Q: What does ML-r2SCAN+rVV10 give for PdSe2(001) covered by YScO3(100)?
A: The interface dipole Δ is -0.06 eV.

Task: estimate the ML-r2SCAN+rVV10 result for InSb(100) covered by SrHfO3(010).
Answer: interface dipole Δ -0.87 eV